Surrogate-model predictions

surrogate r²SCAN+rVV10 gives orthorhombic Ru₄Si₃ (010)/monoclinic BiO₂ (100) (remark: this method failed a lab check: work of separation) a W_sep of 1.25 J/m².
surrogate r²SCAN+rVV10 gives Fm-3m Ac(100) on P-3m1 CaMg2Bi2(0001) (remark: this method failed a lab check: work of separation) a W_sep of 1.28 J/m².
surrogate r²SCAN+rVV10 predicts that P21/m Ta2Se3(10-1) on Fm-3m Co2MnAl(110) has a W_sep of 1.35 J/m².
surrogate r²SCAN+rVV10 predicts that α-CdP₂ (010)/monoclinic TaON (100) has a W_sep of 0.66 J/m².